Machine-learning estimates, not calculations

A F_S substitution next to a Ge_W substitution in tungstenite (WS2) (P63/mmc) was studied in ML-predicted HSE06 (remark: shallow levels aren't counted), where its energy of the 0/-1 transition above the valence band top equals 0.08 eV.
A complex of an arsenic atom occupying a silicon site and an iron atom at an interstitial site in α-quartz SiO2 was studied in ML-HSE06 (remark: shallow levels aren't counted), where its energy of the +3/+2 transition above the valence band top equals 0.28 eV.
Ga at a Zr site paired with O at a Zr site in monoclinic ZrO2 was studied in estimated HSE06 (remark: shallow levels aren't counted), where its transition level above valence band (-2/-3) equals 3.46 eV.
C on Hf's site next to interstitial F in monoclinic HfO2 was studied in ML-estimated HSE06 (remark: shallow levels aren't counted), where its ε(-3/-5) above the valence band maximum equals 5.37 eV.
In on Mg's site next to interstitial H in rock-salt MgO was studied in ML-predicted HSE06 (remark: shallow levels aren't counted), where its 0/-1 level relative to the VBM equals 6.5 eV.
Within ML-predicted HSE06, Mg at a B site paired with Mo in place of one B atom in h-BN (P63/mmc) (remark: shallow levels aren't counted) is found to have a E(+2/+1) − E_VBM of 1.36 eV.
Interstitial chlorine beside magnesium on the silicon site in diamond cubic Si (Fd-3m) was studied in ML-HSE06 (remark: shallow levels aren't counted), where its ε(+1/0) referenced to the valence band edge equals 0.35 eV.
Within ML-estimated HSE06, a nearest-neighbor pair of Ta in place of one Ga atom and B replacing a Ga atom in zinc-blende GaAs (remark: shallow levels aren't counted) is found to have a ε(+1/0) − E_V of 0.9 eV.
Sr on In's site next to interstitial H in bixbyite In2O3 was studied in ML-predicted HSE06 (remark: shallow levels aren't counted), where its +1/0 charge-state transition energy above the VBM equals 0.35 eV.
A complex of Hf substituting for B and a Nb atom occupying a B site in zinc-blende BAs was studied in ML-HSE06 (remark: shallow levels aren't counted), where its ε(+1/0) referenced to the valence band edge equals 1.81 eV.
Within estimated HSE06, a complex of interstitial O and a single P atom replacing Ga at nearest-neighbour separation in zinc-blende GaSb (F-43m) (remark: shallow levels aren't counted) is found to have a location of ε(+2/0) above the valence band edge of 0.35 eV.
Cr at an interstitial site and the Cd_Si substitutional defect on neighbouring sites in 4H-SiC (P63mc) was studied in ML-HSE06 (remark: shallow levels aren't counted), where its transition level above valence band (+1/0) equals 0.49 eV.